Machine-learning estimates, not calculations

ML-estimated DFT (r2SCAN) run on HfO2 (space group Pca21), Fe migration by the interstitial mechanism, polar orthorhombic, charge 0 finished: migration barrier = 1.49 eV
ML-predicted hybrid DFT (HSE06) run on sapphire (Al₂O₃), substitutional Ga on the Al site complexed with substitutional Ni on the Al site (remark: shallow levels aren't counted) finished: (+2/+1) CTL above the VBM = 0.17 eV
surrogate hybrid DFT (HSE06) run on α-quartz O₂Si (space group P3₂21, No. 154), F–vacancy pair moving on the O sublattice, 3+ charge state finished: migration barrier = 3.38 eV
ML-hybrid DFT (HSE06) run on wurtzite GaN (space group P6₃mc, No. 186), Be interstitial complexed with a Be interstitial (remark: shallow levels aren't counted) finished: (+2/+1) CTL above the VBM = 3.04 eV
ML-hybrid DFT (HSE06) run on monoclinic ZrO2 (space group P21/c), B on Zr's site next to F on O's site (remark: shallow levels aren't counted) finished: (-1/-2) CTL above the VBM = 4.95 eV
surrogate hybrid DFT (HSE06) run on 4H-SiC (space group P63mc), Be on C's site next to Ga on Si's site (remark: shallow levels aren't counted) finished: acceptor ionization energy (0/-1) = 0.97 eV